NaZn₂GaSe₄(0 0 1) surface [#121]
functional: ML-r²SCAN
surface energy: 0.43 J m-2